Estimated by a model fitted to DFT

Task: estimate the surrogate DFT-HSE06 result for a missing O atom next to an interstitial N atom in wurtzite BeO (space group P6_3mc) (remark: shallow levels aren't counted).
Answer: transition level above valence band (-1/-2) 7.65 eV

Task: estimate the ML-predicted DFT-HSE06 result for F on O's site next to N on O's site in cubic Sc2O3 (space group Ia-3).
Answer: binding energy (positive if they attract) (F_O(+1) + N_O(-1) → F_O–N_O(0)) 0.38 eV

Q: What does surrogate DFT-HSE06 give for Si on O's site next to interstitial Ni in monoclinic HfO2 (space group P21/c)?
A: The binding energy (positive if they attract) (Si_O(-1) + Ni_i(+1) → Si_O–Ni_i(0)) is 1.67 eV.

Task: estimate the ML-estimated DFT-HSE06 result for substitutional Mg on the Hf site next to substitutional Ti on the Hf site in hafnon (HfSiO4) (remark: shallow levels aren't counted).
Answer: transition level above valence band (-2/-3) 4.56 eV

Q: What does surrogate DFT-r2SCAN give for Be(i) diffusion in α-quartz SiO2 (space group P3_221) (q = 0)?
A: The migration barrier is 1.45 eV.

Task: estimate the ML-DFT-HSE06 result for Ti on Zr's site next to Zn on Zr's site in monoclinic ZrO2 (space group P21/c) (remark: shallow levels aren't counted).
Answer: transition level above valence band (+2/+1) 0.28 eV

Task: estimate the estimated DFT-HSE06 result for substitutional Ca on the Sn site next to substitutional Ga on the Sn site in cassiterite (SnO2).
Answer: binding energy (positive if they attract) (Ca_Sn(-2) + Ga_Sn(-1) → Ca_Sn–Ga_Sn(-3)) -0.7 eV

Task: estimate the estimated DFT-HSE06 result for substitutional Mg on the La site next to an interstitial Cr atom in rhombohedral perovskite LaAlO3.
Answer: binding energy (positive if they attract) (Mg_La(-1) + Cr_i(+2) → Mg_La–Cr_i(+1)) 1.39 eV

Q: What does ML-DFT-r2SCAN give for B migration by the interstitial mechanism in MgO (space group Fm-3m) (rock-salt, charge +1)?
A: The migration barrier is 1.84 eV.

Q: What does surrogate DFT-HSE06 give for Hf on Ga's site next to Sr on Ga's site in wurtzite GaN (space group P63mc) (remark: shallow levels aren't counted)?
A: The transition level above valence band (+1/0) is 0.32 eV.

Task: estimate the ML-predicted DFT-HSE06 result for Mo migration by the vacancy mechanism in ZnS (space group F-43m) (zinc-blende, on Zn's site, paired with a vacancy of Zn, charge -2).
Answer: migration barrier 1.62 eV

Q: What does estimated DFT-HSE06 give for substitutional Be on the Si site next to substitutional Hf on the C site in 3C-SiC (space group F-43m) (remark: shallow levels aren't counted)?
A: The transition level above valence band (+2/+1) is 0.32 eV.

Q: What does ML-predicted DFT-r2SCAN give for Fe(i) diffusion in bulk 2H-WSe2 (space group P6_3/mmc) (q = 0)?
A: The migration barrier is 1.03 eV.

Q: What does ML-DFT-HSE06 give for substitutional F on the P site next to substitutional Ga on the In site in zinc blende InP (space group F-43m)?
A: The binding energy (positive if they attract) (F_P(0) + Ga_In(0) → F_P–Ga_In(0)) is 0.44 eV.

Task: estimate the estimated DFT-HSE06 result for Ga on As's site next to Mg on Ga's site in zinc-blende GaAs (space group F-43m).
Answer: binding energy (positive if they attract) (Ga_As(+1) + Mg_Ga(-1) + h⁺ → Ga_As–Mg_Ga(+1)) 0.84 eV

Q: What does surrogate DFT-HSE06 give for substitutional As on the N site next to substitutional Re on the Al site in 2H-AlN?
A: The binding energy (positive if they attract) (between neutral defects) is 0.84 eV.

Task: estimate the ML-predicted DFT-HSE06 result for substitutional B on the Ti site next to a missing Ti atom in anatase (TiO2).
Answer: binding energy (positive if they attract) (Fermi level at the host's own trapped hole's level) 1.16 eV

Q: What does estimated DFT-HSE06 give for Ag on Si's site next to Si on N's site in β-Si3N4 (space group P63/m)?
A: The binding energy (positive if they attract) (Ag_Si(+1) + Si_N(+2) → Ag_Si–Si_N(+3)) is 6.79 eV.

Task: estimate the ML-estimated DFT-HSE06 result for substitutional Ca on the Ga site next to a missing Ga atom in beta-Ga2O3 (space group C2/m).
Answer: binding energy (positive if they attract) (Ca_Ga(-1) + v_Ga(-3) → Ca_Ga–v_Ga(-4)) -0.66 eV

Task: estimate the ML-estimated DFT-HSE06 result for C on Y's site next to interstitial Mn in cubic Y2O3 (space group Ia-3) (remark: shallow levels aren't counted).
Answer: transition level above valence band (-1/-2) 4.26 eV

Task: estimate the ML-estimated DFT-HSE06 result for substitutional Li on the Al site next to substitutional P on the Al site in corundum (Al2O3).
Answer: binding energy (positive if they attract) (Li_Al(0) + P_Al(+2) → Li_Al–P_Al(+2)) 0.89 eV

Task: estimate the ML-DFT-HSE06 result for substitutional Nb on the Mo site next to substitutional Sc on the Mo site in 2H-MoS2.
Answer: binding energy (positive if they attract) (Nb_Mo(-1) + Sc_Mo(-1) → Nb_Mo–Sc_Mo(-2)) -0.52 eV

Q: What does estimated DFT-HSE06 give for substitutional Ta on the Hf site next to substitutional Ti on the Hf site in ordered Hf0.5Zr0.5O2 (space group Pc) (ordered alloy structure) (remark: shallow levels aren't counted)?
A: The transition level above valence band (+3/+2) is 0.34 eV.

Q: What does ML-DFT-HSE06 give for Hf on Zn's site next to Re on Zn's site in InGaZnO4 (space group P2/m) (an ordered alloy)?
A: The binding energy (positive if they attract) (Hf_Zn(+2) + Re_Zn(+2) → Hf_Zn–Re_Zn(+4)) is -1 eV.